Machine-learning estimates for real and hypothetical materials (not first-principles results):

With ML-r2SCAN meta-GGA, we obtain for La2Pd4InSn3 (P-4m2) an elastic shear modulus of 22.9 GPa. Calculations on MoN on 6H-SiC(0001) with ML-r2SCAN with HSE06 band edges (remark: this method failed a lab check) yield an E_c − E_F at the interface of 1.12 eV. Calculations on the (101̄0) surface of In₂Cr₂C (P3̄m1, trigonal) with ML-r2SCAN meta-GGA yield a work function φ of 4.21 eV. Calculations on LaCeTiO5 (P21/m) with ML-r2SCAN meta-GGA yield a bulk modulus B of 112 GPa. Calculations on a-Si₀.₆₃Y₀.₃₃Ta₀.₀₄Ox with ML-HSE06 hybrid DFT (remark: a learned potential made the glass) yield a predicted E_g including tail states of 5.66 eV. Calculations on O vacancy in Nb3O2Cl5 (P4/mmm) (in the growth that favours it most) with ML-r2SCAN with HSE06 band edges (remark: further charges may be stable) yield a defect formation energy E^f for a mid-gap Fermi level of 1.58 eV. With ML-r2SCAN with HSE06's shift, we obtain for a-Zn₀.₄₇Mg₀.₃₃Nb₀.₂Ox (remark: a learned potential made the glass; this method failed a lab check) a predicted optical gap E_opt from Tauc extrapolation of 3.99 eV. With ML-r2SCAN meta-GGA, we obtain for the (101) surface of TiPd6Zn5 (P2/m) a specific surface energy of 1.56 J m-2. Calculations on FeCo₃La₂As₄ (P4̄m2, tetragonal) with ML-r2SCAN meta-GGA yield an elastic shear modulus of 66 GPa. Calculations on the neutral Mn vacancy (VMn) in Rh₂₀Sn₃GaMn₈ (P3̄1m, trigonal) (Mn-rich) with ML-r2SCAN meta-GGA yield a formation energy E_f of 2.25 eV. Calculations on HfPdBi₂Se₆ (C2/m, monoclinic) with ML-r2SCAN+rVV10 yield a bulk modulus B of 34.1 GPa. With ML-r2SCAN+rVV10, we obtain for P4/nmm SnO(001) on top of P6₃/mmc WSe₂(0001) (remark: this method failed a lab check) a separation work of 0.28 J m-2. With ML-r2SCAN meta-GGA, we obtain for Al₃C/amorphous SiO₂ (remark: a learned potential made the glass) an ideal work of separation with unrelaxed surfaces of 1.04 J m-2. With an ML model of the study of adsorption in HSE06 (starting from r2SCAN's structures), we obtain for the (1 0 0) surface of Ir₃Y (Pm3̄m, cubic) a ΔE_H* (HSE06) of -1.02 eV. Calculations on GaN with an amorphous N₂Tb₂O₇ overlayer with ML-r2SCAN with hybrid band edges (remark: a learned potential made the glass; this method failed a lab check; 4f levels left out) yield an electron barrier from GaN into N₂Tb₂O₇ of 1.63 eV. With ML-r2SCAN meta-GGA, we obtain for the (011̄8) surface of Ni₈Hf₃Mg (R3m, rhombohedral) a work function φ of 4.12 eV. With ML-r2SCAN meta-GGA, we obtain for Sb3Sr on amorphous SiO2 (remark: a learned potential made the glass) an ideal work of separation with unrelaxed surfaces of 0.85 J m-2. With ML-r2SCAN meta-GGA, we obtain for the (4 1 1) surface of SnMg₈ (I4/mmm, tetragonal) a work function φ of 3.75 eV. With ML-r2SCAN meta-GGA, we obtain for the (213̄1) surface of TaLa₆O₁₂ (R3̄, rhombohedral) a specific surface energy of 0.72 J m-2. Calculations on Ti₃Zr/amorphous ZrO₂ with ML-r2SCAN meta-GGA (remark: a learned potential made the glass) yield an ideal work of separation with unrelaxed surfaces of 4.61 J m-2. Calculations on the (112̄0) surface of Al₄Hf₁₀SmN₇ (R3m, rhombohedral) with ML-r2SCAN meta-GGA yield a hydrogen adsorption energy calculated with the r²SCAN functional of -1.16 eV. Calculations on In10Sn3Pb2O25 (P1) with ML-HSE06 hybrid DFT yield a static dielectric constant of 15.5. Calculations on Lu3Ga5O12 (Ia-3d) with ML-r2SCAN meta-GGA yield an ion-clamped dielectric constant of 3.86. Calculations on P6₃/mmc Ti₂AlC(0001)/R3̄m Bi₂GeTe₄(0001) with ML-r2SCAN+rVV10 with HSE06 band edges (remark: this method failed a lab check) yield an E_c − E_F at the interface of -0.42 eV.